Machine-learning estimates for real and hypothetical materials

[ML-r²SCAN+rVV10] amorphous Si84K16 oxide (remark: a learned potential made the glass): formation energy = -2.92 eV per atom
[ML-r²SCAN+rVV10] melt-quenched amorphous Ti0.33C0.43H0.24 (ρ = 2.085 g/cm³) (remark: a learned potential made the glass): formation energy = -0.32 eV per atom
[ML-r2SCAN] melt-quenched amorphous Ni0.27Ba0.06Si0.67 (remark: a learned potential made the glass): formation energy = -0.06 eV per atom
[ML-r²SCAN+rVV10] melt-quenched amorphous Zn0.53Sn0.47Ox (remark: a learned potential made the glass): formation energy = -1.67 eV per atom
[ML-r²SCAN+rVV10] amorphous Al50Hf28Y22 oxide (remark: a learned potential made the glass): formation energy = -3.53 eV per atom
[ML-r²SCAN+rVV10] amorphous Si62Al22Hf12Ti4 oxide (remark: a learned potential made the glass): formation energy = -3.09 eV per atom
[ML-r²SCAN+rVV10] melt-quenched amorphous Zn0.46Sn0.22Al0.22Si0.1O1.43 (remark: a learned potential made the glass): formation energy = -2.16 eV per atom
[ML-r²SCAN+rVV10] melt-quenched amorphous Ga0.54As0.04Se0.42 (remark: a learned potential made the glass): formation energy = -0.45 eV per atom
[ML-r²SCAN+rVV10] melt-quenched amorphous Al0.39Si0.38P0.23O1.92 (remark: a learned potential made the glass): formation energy = -2.89 eV per atom
[ML-r²SCAN+rVV10] melt-quenched amorphous Zr0.44Nb0.21Y0.18Ba0.17O1.85 (remark: a learned potential made the glass): formation energy = -3.49 eV per atom
[ML-r²SCAN+rVV10] melt-quenched amorphous W0.46N0.35H0.19 (ρ = 1.986 g/cm³) (remark: a learned potential made the glass): formation energy = -0.06 eV per atom
[ML-r²SCAN+rVV10] amorphous Si55Sr16Al15Mg14 oxide (remark: a learned potential made the glass): formation energy = -3.10 eV per atom